# Values estimated by a neural network for known or invented materials (not simulated directly)

compound	symmetry	method	electron Fröhlich parameter α_e
barium aluminum tin hydride (BaAlSnH)	P3m1	ML-r²SCAN	0.285